Output of a DFT surrogate for real and hypothetical materials (not simulated directly).

We ran ML-r²SCAN on zirconium platinum bismuth phosphide (ZrPt7Bi2P2) (I4/mmm, no. 139) and found that its plasma frequency is 4.08 eV.